# Properties predicted by machine learning (not simulated directly)

YRh5 on InGaAs2(001) / ML-DFT-r2SCAN / interface energy E$_{int}$ -0.66 J/m²
monolayer α-In2Se3 (tetrahedral In down) on Mo(111) / ML-r²SCAN+rVV10 / unrelaxed interfacial cleavage energy 4.82 J/m²
P-3m1 MgO$_{2}$H$_{2}$ (0001) on top of F-43m InP (110) / ML-r²SCAN+rVV10 with HSE06 band edges / valence band step from InP to MgO$_{2}$H$_{2}$ -0.32 eV
ZrIr$_{3}$/GaN (0001) contact / ML-r²SCAN with HSE06 band edges (remark: this method failed a lab check) / Schottky barrier height for electrons 1.29 eV
In7AlP8 (F-43m), Ti on Al's site / ML-DFT-HSE06 (remark: further charges may be stable) / (+/0) charge transition level above the VBM 0.65 eV
amorphous 22Al$_{2}$O$_{3}$–41.5MgO–36.6SiO$_{2}$ (mol%) / ML-DFT-HSE06 (remark: a learned potential made the glass) / estimated E$_{g}$ including tail states 5.24 eV
Hf$_{6}$Ga$_{2}$O (P-62m) / ML-DFT-PBEsol / resistivity ρ at 300 K 43.0 μΩ cm
LuScAs$_{2}$ (P6$_{3}$mc) / ML-DFT-r2SCAN / resistivity ρ at 300 K 25.0 μΩ cm